| Formula | Symmetry | Functional | Mean longitudinal polar phonon [meV] |
|---|---|---|---|
| triclinic Na2W2O7 | P-1 | ML-DFT (r2SCAN) | 59.6 |
| monoclinic LiYP4O12 | C2/c | ML-DFT (r2SCAN) | 72.8 |
| triclinic Te5P6N4 | P1 | ML-DFT (r2SCAN) | 40.9 |
| monoclinic MoPOF9 | P21/c | ML-r2SCAN+rVV10 and r2SCAN | 50.9 |
| monoclinic Rb2MoO4 | C2/m | ML-DFT (r2SCAN) | 27.4 |
| monoclinic AsSe5 | C2 | ML-r2SCAN+rVV10 and r2SCAN | 17.5 |
| HoBi2O4Br | P4/mmm | ML-DFT (r2SCAN) | 44.4 |
| MnZrSe3 | C2/m | ML-r2SCAN+rVV10 and r2SCAN | 25.2 |
| monoclinic SrBiBS4 | C2/m | ML-r2SCAN+rVV10 and r2SCAN | 22.9 |
| monoclinic Ca3MgGe5O14 | Pm | ML-DFT (r2SCAN) | 62.6 |
| hexagonal CsErO2 | P63/mmc | ML-r2SCAN+rVV10 and r2SCAN | 55.2 |
| tetragonal Nb2RuNiSn2 | I-42d | ML-DFT (r2SCAN) | 33.5 |
| rhombohedral Ba2Sr2SmHoS6 | R3 | ML-DFT (r2SCAN) | 33.0 |
| triclinic SrHf3Be6SnF30 | P-1 | ML-DFT (r2SCAN) | 49.3 |
| rhombohedral BaPt(BO3)2 | R-3 | ML-DFT (r2SCAN) | 48.1 |
| tetragonal Mg4Sn3O10 | I4/mmm | ML-DFT (r2SCAN) | 62.9 |
| trigonal KSc6Zr2N9 | P-3m1 | ML-DFT (r2SCAN) | 75.7 |
| orthorhombic Ca5ScNb7O24 | Pbcn | ML-DFT (r2SCAN) | 72.2 |
| orthorhombic Ba3AlAs3 | Pnma | ML-r2SCAN+rVV10 and r2SCAN | 20.2 |
| SrYCuTe2S | Cmcm | ML-DFT (r2SCAN) | 24.5 |
| orthorhombic Rb2CaCdSb2 | Pmc21 | ML-r2SCAN+rVV10 and r2SCAN | 16.4 |
| monoclinic BaCa2MgGe2O8 | P2 | ML-DFT (r2SCAN) | 52.9 |
| tetragonal BaHgTe2 | I4/mcm | ML-r2SCAN+rVV10 and r2SCAN | 12.6 |
| monoclinic MgTiV2O8 | C2/m | ML-DFT (r2SCAN) | 80.7 |